Surrogate-model predictions.

ML-r²SCAN with HSE06's shift run on amorphous Ge₁₆As₁₇Se₁₈S₄₉ (at.%) (remark: a learned potential made the glass; this method failed a lab check) finished: predicted Tauc gap = 2.1 eV
ML-hybrid DFT (HSE06) run on Ag₂BeSiSe₄ in #82, P_Si defect (remark: further charges may be stable) finished: transition level above valence band (+1/0) = 1.6 eV
ML-DFT (r2SCAN) run on Ti₆CO₂N₃ in #12, (001)-oriented surface finished: surface energy = 1.9 J/m2
ML-r²SCAN with HSE06's shift run on amorphous (SiO₂)₀.₄₅₉(HfO₂)₀.₄₄₈(Al₂O₃)₀.₀₉₃ (remark: a learned potential made the glass; this method failed a lab check) finished: predicted Tauc gap = 6.0 eV
ML-r²SCAN+rVV10 run on monolayer GeSe on Ru(0001) finished: unrelaxed work of separation = 2.5 J/m²
ML-DFT (r2SCAN) run on Mn₆₀Mo₄₀ glass (at.%) (remark: a learned potential made the glass; the modulus is about 15% above a fully relaxed glass's) finished: Young's modulus = 124 GPa
ML-r²SCAN+rVV10 run on amorphous (TiO₂)₀.₅₂(HfO₂)₀.₄₈ (remark: a learned potential made the glass) finished: density = 6.7 g/cm³
ML-DFT (r2SCAN) run on RbMgBO₃ in #198, (110)-oriented surface finished: ionization energy = 4.3 eV
ML-DFT (r2SCAN) run on Tl in Cu at 450 K finished: free energy of segregation to grain boundaries = -0.8 eV
ML-hybrid DFT (HSE06) run on magnesium molybdate in #13, F_O defect (remark: further charges may be stable) finished: transition level above valence band (+1/0) = 3.1 eV
ML-r²SCAN+rVV10 run on Ta₃AlCdO₁₀ in #11 finished: predicted band gap = 3.6 eV
ML-DFT (r2SCAN) run on TiNb₇ in #123 finished: shear modulus = 23 GPa
ML-DFT (r2SCAN) run on MgSi₂Ga₂ in #166, neutral V_Ga defect, in the gallium-rich limit finished: defect formation energy = 1.2 eV
ML-DD-r²SCANH with spin-orbit coupling run on HgAl2Se3 in P21/m finished: predicted band gap = 2.5 eV
ML-r²SCAN with HSE06 band edges run on CaAlSiO₄F in #15, Cl_O defect, at the defect's most favorable μ limit (remark: further charges may be stable) finished: formation energy with Fermi level in mid gap = 2.4 eV
ML-r²SCAN+rVV10 with HSE06 band edges run on 1L-ZrS₃ contacted by Hf(0001) (remark: this method failed a lab check) finished: electron barrier = 0.0 eV
ML-DFT (r2SCAN) run on SrIrAg₂ in #164 finished: predicted band gap = 0.0 eV
ML-DFT (r2SCAN) run on BaIn in Fdd2, In and Ba on each other's sites, charge: 0 finished: energy to exchange two nearby atoms = 2.1 eV
ML-r²SCAN+U run on Cs₂CrH₄F₁₀ in #14 (remark: without LO-TO splitting) finished: top optical phonon = 3156 cm-1
ML-r²SCAN with hybrid band edges run on Ga₂AsP channel with an a-Hf₀.₅Sc₀.₅O₁.₂₇N₀.₃₂ dielectric (remark: a learned potential made the glass; this method failed a lab check) finished: electron barrier = 1.2 eV
ML-r²SCAN+U run on Ni₂Te₃Se₃O₁₆ in #15 finished: shear modulus = 28 GPa
ML-r²SCAN+rVV10 run on monolayer HfSe2 on Al(111) finished: unrelaxed work of separation = 0.5 J/m²
ML-DFT (r2SCAN) run on Fe₆₈Ta₇Si₈P₁₇ glass (at.%) (remark: a learned potential made the glass) finished: density = 7.9 g/cm³
ML-r²SCAN on a learned potential's paths run on PtSn2 in Fm-3m, Sn migration by the interstitial mechanism, path: the easiest finished: migration barrier = 0.4 eV